Within ML-DFT-HSE06, Be₂GeO₄ [#122] is found to have a high-frequency dielectric constant of 3.11.
HgMgTe₂ [#160] was studied in ML-HSE06, on the structure from r2SCAN+rVV10, where its high-frequency dielectric constant (HSE06) equals 7.79.
RaMgC₂O₆ [#166] was studied in ML-DFT-HSE06, where its high-frequency dielectric constant equals 2.67.
Within ML-DFT-r2SCAN, copper pyrovanadate (Cu₂V₂O₇) [#15] is found to have an ε∞ (r2SCAN) of 4.81.
Within ML-r2SCAN+U, ZrNiTeO₆ [#156] is found to have a high-frequency dielectric constant of 4.26.
Within ML-DFT-r2SCAN, Sr10Ni2Ge11O34 [P-3m1] is found to have a high-frequency dielectric constant of 3.98.
Within ML-DFT-r2SCAN, barium orthotellurate (Ba₃TeO₆) [#14] is found to have an ε∞ (r2SCAN) of 3.70.
Within ML-DFT-HSE06, MgCo(CO3)2 [R-3] is found to have a high-frequency dielectric constant of 2.94.